Estimated by a model fitted to DFT

tetragonal MoO₂(101)/TlAgTe(101) by ML-predicted r²SCAN+rVV10 (remark: this method failed a lab check: work of separation) → work of separation 0.96 J/m²